crystal & symmetry & case & method & remark & result \\
\hline
Tl(0001) on top of orthorhombic perovskite-type CaSnO3(001) & - & - & ML-r²SCAN+rVV10 with HSE06 band edges & - & n-SBH 0.73 eV \\
K2Hf3OF12 & R-3m & O_{F} center & ML-r²SCAN with HSE06 band edges & further charges may be stable & E(0/-1) - E_VBM 3.04 eV \\